ML-r2SCAN+rVV10 with HSE06 band edges predicts that the YOF (0001) (rhombohedral oxyfluoride structure)–Re (0001) interface has a Schottky barrier Φn of 3.0 eV.

ML-r2SCAN+rVV10 gives Sc3AsSe6 in P63/mcm an E_form of -1.4 eV atom⁻¹.